Estimates for ideal, clean interfaces

surrogate r2SCAN+rVV10 run on Cmcm CaAg(010) on R-3c NdAlO3(01-12) (remark: this method failed a lab check: work of separation) finished: work of separation = 1.47 J/m²
surrogate r2SCAN+rVV10 run on zinc silicon nitride (010)/indium nitride (0001)B interface finished: work of separation = 1.93 J/m²
surrogate r2SCAN+rVV10 run on hafnium dihydride (101)/Nb₃S₄(101̄0) interface finished: work of separation = 1.45 J/m²
surrogate r2SCAN+rVV10 run on I4/mcm Nb5Si3(110) on Im-3m Ra(110) finished: work of separation = 1.7 J/m²
surrogate r2SCAN+rVV10 run on gold(111) bonded to vanadium nitride (110) (remark: this method has passed no lab check, and failed one on pairs that react) finished: work of separation = 2.08 J/m²
surrogate r2SCAN+rVV10 run on barium nickelate (101̄0)/magnesium dititanate (001) interface finished: work of separation = 0.91 J/m²
surrogate r2SCAN+rVV10 run on Fm-3m Ag(111) on Im-3m Ta(111) finished: work of separation = 2.81 J/m²
surrogate r2SCAN+rVV10 run on yttrium(0001) bonded to dimolybdenum carbide (101) (remark: this method has passed no lab check, and failed one on pairs that react) finished: work of separation = 3.68 J/m²
surrogate r2SCAN+rVV10 run on Fm-3m NiO(100) on I4/mmm K2MgH4(001) finished: work of separation = 0.61 J/m²
surrogate r2SCAN+rVV10 run on Zr₂Ni(101)/rhenium(101̄1) interface finished: work of separation = 5 J/m²
surrogate r2SCAN+rVV10 run on P213 RhSi(111) on P6/mmm BaAg5(0001) finished: work of separation = 2.41 J/m²
surrogate r2SCAN+rVV10 run on beryllium(0001)/yttrium monosilicide (111) interface finished: work of separation = 2.18 J/m²
surrogate r2SCAN+rVV10 run on SrCaGe(100)/dicalcium germanide (100) interface finished: work of separation = 1.53 J/m²
surrogate r2SCAN+rVV10 run on zirconium disilicide (010)/titanium aluminum carbide 312 (0001) interface finished: work of separation = 5.2 J/m²
surrogate r2SCAN+rVV10 run on Cu₃Au(100)/Bi₂GeTe₄(0001) interface (remark: this method failed a lab check: work of separation) finished: work of separation = 1.22 J/m²
surrogate r2SCAN+rVV10 run on Pmmn TaNi3(010) on P42/mnm RuO2(100) finished: work of separation = 4.05 J/m²